{"formula": "tetragonal Ti4WIr5 intermetallic", "sg": "P4/mmm", "case": "W_Ti + Ti_W antisite pair, charge: 0", "xc": "ML-r2SCAN meta-GGA", "site-exchange energy for two neighboring atoms [eV]": 0.00}
{"formula": "orthorhombic Cu2NiSiS4", "sg": "Pmn21", "case": "Cu_Ni + Ni_Cu antisite pair, charge: 0", "xc": "ML-r2SCAN meta-GGA", "site-exchange energy for two neighboring atoms [eV]": 0.13}
{"formula": "AsNbO4", "sg": "Pnna", "case": "As and Nb on each other's sites, charge: 0", "xc": "ML-r2SCAN meta-GGA", "site-exchange energy for two neighboring atoms [eV]": 1.67}
{"formula": "orthorhombic Sr3V5 intermetallic", "sg": "Cmcm", "case": "Sr–V antisite pair, charge: 0", "xc": "ML-r2SCAN meta-GGA", "site-exchange energy for two neighboring atoms [eV]": 2.23}
{"formula": "cubic tantalum iron nitride (Ta4Fe2N)", "sg": "Fd-3m", "case": "Fe_Ta + Ta_Fe antisite pair, charge: 0", "xc": "ML-r2SCAN meta-GGA", "site-exchange energy for two neighboring atoms [eV]": 1.04}
{"formula": "cubic MnMg4 intermetallic", "sg": "Im-3m", "case": "Mg_Mn + Mn_Mg antisite pair, charge: 0", "xc": "ML-r2SCAN meta-GGA", "site-exchange energy for two neighboring atoms [eV]": 0.59}
{"formula": "rhombohedral Ge2CoMnO6", "sg": "R-3", "case": "Co_Mn + Mn_Co antisite pair, charge: 0", "xc": "ML-r²SCAN+U", "site-exchange energy for two neighboring atoms [eV]": 0.54}
{"formula": "monoclinic C9H16O5S", "sg": "P21", "case": "S_H + H_S antisite pair, charge: 0", "xc": "ML-r2SCAN meta-GGA", "site-exchange energy for two neighboring atoms [eV]": 1.31}